a-SiO$_2$/a-HfO$_2$ interface with Sn–Sm oxide interlayer (cation ratio 75:25)
functional: ML-r2SCAN
remark: a learned potential made the glass; this method failed a lab check; the HfO2 is largely crystalline
ΔV$_{th}$: -0.137 V

a-SiO$_2$/a-HfO$_2$ interface with Pa–Nd oxide interlayer (cation ratio 75:25)
functional: ML-r2SCAN
remark: a learned potential made the glass; this method failed a lab check; the HfO2 is largely crystalline
ΔV$_{th}$: -0.224 V

a-SiO$_2$/a-HfO$_2$ interface with Pa–Lu oxide interlayer (cation ratio 75:25)
functional: ML-r2SCAN
remark: a learned potential made the glass; this method failed a lab check; the HfO2 is largely crystalline
ΔV$_{th}$: -0.113 V

amorphous SiO2/HfO2 with an oxide layer of 75% Ac and 25% Tb
functional: ML-r2SCAN
remark: a learned potential made the glass; this method failed a lab check; the HfO2 is largely crystalline
ΔV$_{th}$: -0.556 V

amorphous SiO2/HfO2 with an oxide layer of 75% U and 25% Ti
functional: ML-r2SCAN
remark: a learned potential made the glass; this method failed a lab check; the HfO2 is largely crystalline
ΔV$_{th}$: -0.231 V

a-SiO$_2$/a-HfO$_2$ interface with Po–Al oxide interlayer (cation ratio 75:25)
functional: ML-r2SCAN
remark: a learned potential made the glass; this method failed a lab check; the HfO2 is largely crystalline
ΔV$_{th}$: -0.754 V

a-SiO$_2$/a-HfO$_2$ interface with Be–Lu oxide interlayer (cation ratio 50:50)
functional: ML-r2SCAN
remark: a learned potential made the glass; this method failed a lab check; the HfO2 is largely crystalline
ΔV$_{th}$: -0.130 V

a-SiO$_2$/a-HfO$_2$ interface with Ta–Al oxide interlayer (cation ratio 75:25)
functional: ML-r2SCAN
remark: a learned potential made the glass; this method failed a lab check; the HfO2 is largely crystalline
ΔV$_{th}$: -0.032 V